ML-r²SCAN with HSE06 band edges gives Hf2Au on CdSe(10-10) (remark: this method failed a lab check) an electron barrier height of -0.26 eV.